Surrogate-model predictions for possibly hypothetical materials

[ML-DFT-r2SCAN] TbCu7Pt2SeS2 (Pc) (remark: 4f levels left out): estimated bandgap = 0.0 eV
[ML-DFT-r2SCAN] V3Ru5 (Cmmm), (001) surface: work function φ = 4.5 eV
[ML-DFT-r2SCAN] TcBe3 (Pm-3m): intraband plasma frequency = 7.0 eV
[ML-r2SCAN+rVV10 with HSE06 band edges] interface between Sb (0001) and Zr-ended CaZrO3 (010): E_c − E_F at the interface = 3.0 eV
[ML-r2SCAN+rVV10] Cs3Cu2Cl5 (Pnma): hole effective mass m_p* = 25 mₑ
[ML-r2SCAN+rVV10] monolayer ZrS2 on VS2: rigid work of separation = 0.3 J/m^2
[ML-DFT-r2SCAN] NaNp4O12 (Immm) (remark: without LO-TO splitting): highest-frequency Γ mode without LO–TO splitting = 804 cm^-1
[ML-DFT-r2SCAN] glassy Si16.5Al15Ta5.1O53.2N10.1 (remark: a learned potential made the glass): formation energy = -2.6 eV per atom
[ML-r2SCAN+rVV10 with HSE06 band edges] IrSi (011) [Pnma]/Ca2Ta2O7 (110) [Fd-3m] stack (remark: this method failed a lab check): E_c − E_F at the interface = 1.1 eV
[ML-r2SCAN+rVV10 with HSE06 band edges] CaO (100) [Fm-3m] on KF (100) [Fm-3m]: valence band step from KF to CaO = 3.5 eV
[ML-DFT-r2SCAN] melt-quenched amorphous tantalum-silicon (68 at.% Ta and 32 at.% Si) (remark: a learned potential made the glass; the modulus is about 15% above a fully relaxed glass's): modulus of elasticity = 199 GPa
[ML-r2SCAN+U and HSE06] Ca2Tm2Cu5O10 (Pnma): ε(0) = 14
[ML-DFT-HSE06] FeTiF6 (C2), (100) face, from the bulk band edges: ionisation energy = 6.9 eV
[ML-r2SCAN+rVV10] AsTaTe (Pca2_1): estimated bandgap = 0.0 eV
[ML-r2SCAN+rVV10] CuScTe2 (C2/m), T/K = 300: lattice thermal conductivity κ_pure of isotopically pure material = 2.9 W/(m K)
[an ML model of a dielectric-dependent hybrid+SOC] β-Ga1.5La0.5O3–β-Ga1.25Al0.75O3 heterointerface on β-Al0.5Ga1.5O3(−201) (remark: this method failed a lab check): valence band step from β-Al0.75Ga1.25O3 to β-La0.5Ga1.5O3 = 0.2 eV